Estimates for ideal, clean interfaces

formula & functional & remark & work of separation [J/m²] \\
\hline
LuVO₄(100) covered by Tm(0001) & ML-predicted r2SCAN+rVV10 & this method failed a lab check: work of separation & 2.59 \\
P63mc MoN(11-20) on C2/c SnNb2O6(100) & ML-predicted r2SCAN+rVV10 & this method failed a lab check: work of separation & 1.64 \\
Nd₂O₃(0001) covered by Hf₃AlN(001) & ML-predicted r2SCAN+rVV10 & this method failed a lab check: work of separation & 1.88 \\
LaSF(001) covered by PdS(001) & ML-predicted r2SCAN+rVV10 & - & 0.75 \\
P-3m1 CaZn2P2(10-11) on P-3m1 Ce2N2Se(01-11) & ML-predicted r2SCAN+rVV10 & - & 1.48 \\
R-3m MoB2(01-12) on P-3m1 Ho2O2Se(01-11) & ML-predicted r2SCAN+rVV10 & this method failed a lab check: work of separation & 1.59 \\
NbSe₃(10-1) covered by PdCoO₂(01-12) & ML-predicted r2SCAN+rVV10 & - & 0.6 \\
Sb₂Se₃(100) covered by PrSF(001) & ML-predicted r2SCAN+rVV10 & - & 0.35 \\
TiSe(10-10) covered by LuMg(110) & ML-predicted r2SCAN+rVV10 & - & 1.85 \\
Bi(0001)/LaGaO₃(010) (orthorhombic perovskite structure) & ML-predicted r2SCAN+rVV10 & this method failed a lab check: a work of adhesion's change between two substrates & 1 \\
Sr₂SnS₄(010) covered by PbF₂(110) & ML-predicted r2SCAN+rVV10 & - & 0.77 \\
BiFeO₃(11-20) covered by Co₂FeAl(110) & ML-predicted r2SCAN+rVV10 & this method failed a lab check: work of separation & 1.84 \\
NiPS₃(001) covered by K₃P(10-10) & ML-predicted r2SCAN+rVV10 & - & 0.6 \\
ZrB₂(10-11) covered by Nb₂AlC(0001) & ML-predicted r2SCAN+rVV10 & - & 4.43 \\
Sr₂NI(0001) covered by HoRh(111) & ML-predicted r2SCAN+rVV10 & this method failed a lab check: work of separation & 0.75 \\
NaBr(100) covered by Co₃O₄(100) & ML-predicted r2SCAN+rVV10 & - & 0.93 \\